Surrogate-model predictions

film of tetragonal Ti₅Se₄ (100) on cubic TmAu (110)
functional: surrogate r²SCAN+rVV10
work of separation: 1.49 J/m²

film of orthorhombic K₂Se₃ (010) on cubic Ar (100)
functional: surrogate r²SCAN+rVV10
work of separation: 0.1 J/m²

film of CsCl-type TiRe (100) on hexagonal Tm (101̄1)
functional: surrogate r²SCAN+rVV10
work of separation: 4.02 J/m²

film of cubic LaPb₃ (110) on ε-ZnO₂H₂ (001)
functional: surrogate r²SCAN+rVV10
remark: this method failed a lab check: work of separation
work of separation: 1.05 J/m²

film of CuAu-type NbIr (110) on hexagonal Mg (0001)
functional: surrogate r²SCAN+rVV10
work of separation: 3.08 J/m²

Pb(001) on Na2O(110) (antifluorite structure)
functional: surrogate r²SCAN+rVV10
remark: this method failed a lab check: a work of adhesion's change between two substrates
work of separation: 0.66 J/m²

film of CsCl-type TiRe (111) on face-centered cubic Pt (111)
functional: surrogate r²SCAN+rVV10
work of separation: 5.5 J/m²

Cu (001) on a C-ended antiperovskite-structured Ti₃AlC (111) substrate
functional: surrogate r²SCAN+rVV10
remark: this method has passed no lab check, and failed one on pairs that react
work of separation: 3.48 J/m²

film of cubic ScPd₃ (100) on body-centered cubic K (100)
functional: surrogate r²SCAN+rVV10
work of separation: 1.36 J/m²

film of tetragonal FeNi (100) on 3C-Ag (111)
functional: surrogate r²SCAN+rVV10
work of separation: 3.04 J/m²

TiN (001) on a C-ended antiperovskite-structured Ti₃AlC (111) substrate
functional: surrogate r²SCAN+rVV10
remark: this method has passed no lab check, and failed one on pairs that react
work of separation: 2.4 J/m²

Pm-3m FeRh(100) on Fd-3m YPt2(110)
functional: surrogate r²SCAN+rVV10
work of separation: 3.56 J/m²

film of orthorhombic Si₂N₂O (110) on ferroelectric orthorhombic HfO₂ (100)
functional: surrogate r²SCAN+rVV10
work of separation: 2.77 J/m²

film of bct In (001) on orthorhombic BaZnOS (110)
functional: surrogate r²SCAN+rVV10
remark: this method failed a lab check: work of separation
work of separation: 0.98 J/m²

film of body-centered cubic Li (100) on hexagonal perovskite Ba₅Nb₄O₁₅ (0001)
functional: surrogate r²SCAN+rVV10
remark: this method failed a lab check: work of separation
work of separation: 1.49 J/m²

film of face-centered cubic Pt (100) on monoclinic TiS₃ (001)
functional: surrogate r²SCAN+rVV10
remark: this method failed a lab check: work of separation
work of separation: 1.54 J/m²

film of cubic RbBr (100) on cubic K₂PtCl₆ (100)
functional: surrogate r²SCAN+rVV10
work of separation: 0.18 J/m²

film of trigonal IrGe₄ (101̄1) on tetragonal ZnF₂ (100)
functional: surrogate r²SCAN+rVV10
remark: this method failed a lab check: work of separation
work of separation: 0.48 J/m²

C2/c CaGa4O7(100) on P42/mnm ZnF2(101)
functional: surrogate r²SCAN+rVV10
work of separation: 1.5 J/m²

film of monoclinic HfSe₃ (101̄) on antifluorite K₂S (110)
functional: surrogate r²SCAN+rVV10
work of separation: 0.59 J/m²

I41/amd Sn(100) on I4/mmm WSi2(001)
functional: surrogate r²SCAN+rVV10
work of separation: 1.63 J/m²

film of cubic HfRu (100) on B2 YbIn (110)
functional: surrogate r²SCAN+rVV10
work of separation: 3.38 J/m²

film of tetragonal BaNb₄O₆ (001) on orthorhombic Pb₂OClF (010)
functional: surrogate r²SCAN+rVV10
remark: this method failed a lab check: work of separation
work of separation: 0.61 J/m²

film of CaCu5-type YCo₅ (0001) on hexagonal WS₂ (0001)
functional: surrogate r²SCAN+rVV10
remark: this method failed a lab check: work of separation
work of separation: 1.51 J/m²

film of tetragonal CoGa₃ (100) on orthorhombic Cu₂SnTe₃ (010)
functional: surrogate r²SCAN+rVV10
work of separation: 1.27 J/m²

film of β-Co (100) on monoclinic Sr₂Ru₃O₁₀ (101̄)
functional: surrogate r²SCAN+rVV10
work of separation: 3.15 J/m²

film of orthorhombic CoAsS (010) on cubic Cu₃NbSe₄ (100)
functional: surrogate r²SCAN+rVV10
work of separation: 0.87 J/m²

film of rhombohedral RbLuO₂ (101̄4) on wurtzite-kesterite Ag₂ZnSiS₄ (010)
functional: surrogate r²SCAN+rVV10
work of separation: 0.65 J/m²

film of NaCl-type InTe (100) on tetragonal Ba₂ZrO₄ (001)
functional: surrogate r²SCAN+rVV10
remark: this method failed a lab check: work of separation
work of separation: 0.72 J/m²

film of hexagonal Zn (101̄0) on orthorhombic ZrPtGe (101)
functional: surrogate r²SCAN+rVV10
work of separation: 2.34 J/m²

Fm-3m Ni(100) on P42/mnm CrO2(100)
functional: surrogate r²SCAN+rVV10
work of separation: 1.89 J/m²

film of cubic NbC (100) on rhombohedral MoS₂ (0001)
functional: surrogate r²SCAN+rVV10
remark: this method failed a lab check: work of separation
work of separation: 0.7 J/m²